ML-r²SCAN predicts that Sc3Si5 on c-BN(001) has an interface energy of 2.80 J/m².
ML-r²SCAN+U and PBEsol+U gives Mn2Be4Cr2Cu3O12 (space group P-3m1) a static dielectric constant of 10.5.
ML-r²SCAN with HSE06's shift gives amorphous 38.8Al₂O₃-34.5HfO₂-21.6SiO₂-5Y₂O₃ (mol%) (remark: a learned potential made the glass; this method failed a lab check) an estimated Tauc gap of 5.99 eV.
ML-r²SCAN gives PtCu₁₂Ga₃Zn₃ (space group Pbca, no. 61) a shear modulus of 47.8 GPa.
ML-r²SCAN predicts that AuAgK₂ (space group Amm2, no. 38) has an estimated band gap of 0.00 eV.
ML-RPBE gives the (1 0 2̄) surface plane of NiY₂Ge (space group P2₁/m, no. 11) an adsorption energy of C by RPBE of 1.71 eV.
ML-r²SCAN gives the Cu(Se) alloy at 700 K a free energy of segregation to grain boundaries of -0.80 eV.
ML-r²SCAN gives a HfH₂ contact to diamond(100) an interface energy of 3.53 J/m².